The accepted ML-estimated energy gap of In₂BAs₀.₆P₂.₄O₁₂ is 5.30 electronvolts.

The accepted ML-estimated energy gap of Rb0.21Cs0.79I is 5.89 electronvolts.

The accepted ML-estimated energy gap of BAs0.96Sb0.04 is 1.57 electronvolts.

The accepted ML-estimated energy gap of CaNO₂V is 1.96 electronvolts.